Surrogate-model predictions

ML-predicted r2SCAN+rVV10 predicts that cubic cesium bromide (100) on top of cubic potassium chloride (100) has an ideal work of separation (W_sep) of 0.15 J m-2.